formula, space group, case, theory, remark, result
amorphous Ge8Sb14Te78, -, -, ML-r2SCAN with HSE06's shift, a learned potential made the glass; this method failed a lab check, estimated Tauc gap 0.5 eV
"LaₓBi₁₋ₓScO₃ (x = 0.5)/NaSbO₃ heterojunction, coherently strained to (001)-oriented SrGeO₃", -, -, an ML model of a dielectric-dependent hybrid with spin–orbit coupling, this method failed a lab check, VBO (La₀.₅Bi₀.₅ScO₃ relative to NaSbO₃) 2.0 eV
trigonal Pt₃Co₄Ga₄V₄Mn, No. 156, -, ML-DFT-HSE06, -, estimated bandgap energy 0.0 eV
high-temperature WLa₂O₆, -, Hᵢ, ML-r2SCAN with HSE06 band edges, further charges may be stable, (+1/0) defect level above the top of the valence band 3.5 eV
Cr (110)/SnO (001), -, -, ML-r2SCAN+rVV10, this method failed a lab check, ideal work of separation (W_sep) 1.6 J/m²
ErPt₃ deposited on GaP (001), -, -, ML-DFT-r2SCAN, -, interface energy 0.4 J/m²
rhombohedral Mg₁₅Ge₁₆RuO₄₈, No. 146, -, ML-DFT-r2SCAN, -, modulus of rigidity 110 GPa
orthorhombic MnHf₆Sb, No. 69, (511) face, ML-DFT-r2SCAN, -, work function Φ 3.8 eV
tetragonal Pd₄S (110)/hexagonal Si₃N₄ (10-10) stack, -, -, ML-r2SCAN+rVV10 with HSE06 band edges, this method failed a lab check, n-type SBH 4.1 eV
Cu (110) contact to SnS₂ monolayer, -, -, ML-r2SCAN+rVV10, -, work of adhesion W_adh for rigid separation 4.4 J/m²
AlP0.4375Sb0.5625/In0.25Al0.5625Ga0.1875As0.3125Sb0.6875 on InP(110), -, -, ML-HSE06 with spin–orbit coupling, this method failed a lab check, VBO (AlP₀.₄₃₇₅Sb₀.₅₆₂₅ relative to In₀.₂₅Al₀.₅₆₂₅Ga₀.₁₈₇₅As₀.₃₁₂₅Sb₀.₆₈₇₅) -0.6 eV
amorphous Ga₁₉Ge₂₂Se₄₇S₁₂, -, -, an ML model of a learned potential, -, density (d) 4.4 g/cm^3